Estimated by a model fitted to DFT

At the ML-estimated r2SCAN+rVV10 level, cubic La(100) deposited on cubic Cu₃Au(111) shows an ideal work of separation of 2.6 J/m^2.
According to ML-estimated r2SCAN+rVV10, P4/mcc NbTe4(111) on Fm-3m Pt(110) has an ideal work of separation of 2.7 J/m^2.
At the ML-estimated r2SCAN+rVV10 level, cubic Ag(100) deposited on rhombohedral IrF₃(10-14) (remark: this method failed a lab check: work of separation) shows an ideal work of separation of 2.2 J/m^2.
According to ML-estimated r2SCAN+rVV10, cubic Al(111) deposited on cubic ScPd₃(100) has an ideal work of separation of 4 J/m^2.
According to ML-estimated r2SCAN+rVV10, cubic Ni(111) deposited on cubic PrCd(100) has an ideal work of separation of 3.5 J/m^2.
At the ML-estimated r2SCAN+rVV10 level, rhombohedral Zr₃O(0001) deposited on cubic Mg₂GeO₄(111) (remark: this method failed a lab check: work of separation) shows an ideal work of separation of 4.5 J/m^2.
At the ML-estimated r2SCAN+rVV10 level, cubic SrTiO₃(110) deposited on tetragonal Ga₂Te₅(101) shows an ideal work of separation of 0.8 J/m^2.
At the ML-estimated r2SCAN+rVV10 level, cubic Pt(110) deposited on cubic Ge(111) (remark: this method failed a lab check: work of separation) shows an ideal work of separation of 3.3 J/m^2.
According to ML-estimated r2SCAN+rVV10, Y(0001) on an Al-terminated 211 MAX-type V₂AlC(0001) substrate (remark: this method has passed no lab check, and failed one on pairs that react) has an ideal work of separation of 2.8 J/m^2.
According to ML-estimated r2SCAN+rVV10, tetragonal WSi₂(110) deposited on cubic NbN(100) has an ideal work of separation of 2.8 J/m^2.
At the ML-estimated r2SCAN+rVV10 level, cubic K(110) deposited on hexagonal Cd(10-11) shows an ideal work of separation of 0.8 J/m^2.
According to ML-estimated r2SCAN+rVV10, rhombohedral KYS₂(0001) deposited on rhombohedral KErS₂(0001) has an ideal work of separation of 1.4 J/m^2.